Machine-learning estimates for possibly hypothetical materials.

[ML-DFT-r2SCAN] a-SiO₂/(Th,Li)Ox/a-HfO₂ (Th:Li = 75:25 in the interlayer) (remark: a learned potential made the glass; this method failed a lab check; the HfO2 is largely crystalline): threshold-voltage change (ΔVTH) = -0.586 V